ML-r2SCAN+U predicts that Sr16Sn15OsO48 in Cm has a formation enthalpy of -2.50 eV per atom. ML-r²SCAN predicts that Y2GaNi14Pt7 in P4/mmm has a formation enthalpy of -0.32 eV per atom.